Learned estimates of DFT results for real and hypothetical materials (not simulated directly).

Crystal & Theory & Remark & Result \\
\hline
Fm-3m LiCl(100) on C2/c Bi2Se3O10(100) & ML-r2SCAN+rVV10 with HSE06 band edges & - & valence band lineup (LiCl measured from Bi2Se3O10) 0.92 eV \\
C2/c ZrMo2O8(11-1) on F-43m CdTe(110) & ML-r2SCAN+rVV10 with HSE06 band edges & - & valence band lineup (ZrMo2O8 measured from CdTe) -3.43 eV \\
P4/nmm BaHCl(001) on I41/a NbO2(100) & ML-r2SCAN+rVV10 with HSE06 band edges & - & valence band lineup (BaHCl measured from NbO2) -1.52 eV \\
Pnma PrScO3(101) on F-43m AgI(110) & ML-r2SCAN+rVV10 with HSE06 band edges & 4f levels left out & valence band lineup (PrScO3 measured from AgI) -1.26 eV \\
P63/mmc BN(0001) on I4/mcm SrS2(112) & ML-r2SCAN+rVV10 with HSE06 band edges & - & valence band lineup (BN measured from SrS2) -2.67 eV \\
P63/mmc MoTe2(0001) on Fm-3m LiBr(100) & ML-r2SCAN+rVV10 with HSE06 band edges & - & valence band lineup (MoTe2 measured from LiBr) 2.02 eV \\
P-6m2 InSe(0001) on I41/a BaMoO4(001) & ML-r2SCAN+rVV10 with HSE06 band edges & - & valence band lineup (InSe measured from BaMoO4) 2.32 eV \\
Immm K2PtS2(013) on P63/mmc CuScO2(11-20) & ML-r2SCAN+rVV10 with HSE06 band edges & - & valence band lineup (K2PtS2 measured from CuScO2) 0.30 eV \\
Pna21 MgSiN2(010) on F-43m CdTe(110) & ML-r2SCAN+rVV10 with HSE06 band edges & - & valence band lineup (MgSiN2 measured from CdTe) -1.43 eV \\
P-4m2 InGaAs2(100) [zincblende (110)] on R-3m SrZrN2(10-14) & ML-r2SCAN+rVV10 with HSE06 band edges & - & valence band lineup (InGaAs2 measured from SrZrN2) 0.51 eV \\
F-43m ZnTe(110) on P-4m2 AlInP2(100) [zincblende (110)] & ML-r2SCAN+rVV10 with HSE06 band edges & - & valence band lineup (ZnTe measured from AlInP2) 0.36 eV \\
Fm-3m Mg2Ge(111) on P4/nmm TmOI(001) & ML-r2SCAN+rVV10 with HSE06 band edges & 4f levels left out & valence band lineup (Mg2Ge measured from TmOI) 3.49 eV \\
I4/mmm OsAl2(101) on R-3 ZnTiO3(10-14) & ML-r2SCAN+rVV10 with HSE06 band edges & - & valence band lineup (OsAl2 measured from ZnTiO3) 3.71 eV \\
Pmc21 ScAlN2(010) [wurtzite (10-10)] on Amm2 KNbO3(100) & ML-r2SCAN+rVV10 with HSE06 band edges & - & valence band lineup (ScAlN2 measured from KNbO3) 2.21 eV \\
Fm-3m SrTe(100) on R-3m SrZrN2(10-14) & ML-r2SCAN+rVV10 with HSE06 band edges & - & valence band lineup (SrTe measured from SrZrN2) -0.34 eV \\
P21/m In6S7(101) on P42/mnm MgF2(100) & ML-r2SCAN+rVV10 with HSE06 band edges & - & valence band lineup (In6S7 measured from MgF2) 6.24 eV \\
P42/mnm GeO2(110) on F-43m CdTe(110) & ML-r2SCAN+rVV10 with HSE06 band edges & - & valence band lineup (GeO2 measured from CdTe) -2.86 eV \\
Pmn21 Te2SO7(010) on Fm-3m Rb2PbCl6(110) & ML-r2SCAN+rVV10 with HSE06 band edges & - & valence band lineup (Te2SO7 measured from Rb2PbCl6) -1.11 eV \\
P21/c ZrO2(111) on P21/c As2S3(010) & ML-r2SCAN+rVV10 with HSE06 band edges & - & valence band lineup (ZrO2 measured from As2S3) -1.58 eV \\
Pnma SrCaSi(001) on P-43n Ag3PO4(110) & ML-r2SCAN+rVV10 with HSE06 band edges & - & valence band lineup (SrCaSi measured from Ag3PO4) 1.59 eV \\
R-3m SrNiF6(11-20) on I-42d CuBSe2(110) & ML-r2SCAN+rVV10 with HSE06 band edges & - & valence band lineup (SrNiF6 measured from CuBSe2) -2.94 eV \\
I4/mcm Ba3SiO5(110) on Pnnm In4Se3(100) & ML-r2SCAN+rVV10 with HSE06 band edges & - & valence band lineup (Ba3SiO5 measured from In4Se3) -1.79 eV \\
I4/mmm Rb2HgO2(110) on R-3m NiCl2(0001) & ML-r2SCAN+rVV10 with HSE06 band edges & - & valence band lineup (Rb2HgO2 measured from NiCl2) 2.32 eV \\
Fm-3m CaTe(100) on I-42d CuInS2(101) & ML-r2SCAN+rVV10 with HSE06 band edges & - & valence band lineup (CaTe measured from CuInS2) 0.18 eV \\